| Formula | Symmetry | Theory | Lowest unscreened intraband plasma energy over electric-field directions [eV] |
|---|---|---|---|
| Hf2Ta2Ga6Co3 | Imm2 | ML-r²SCAN | 1.85 |